Estimates from a network trained on simulations for possibly hypothetical materials (not simulated directly):

Formula & Space group & Functional & Absorptive part of the interband relative permittivity at 0.75 eV \\
\hline
MnPd$_{2}$Bi & P4/mmm, tetragonal & ML-r2SCAN & 40.9 \\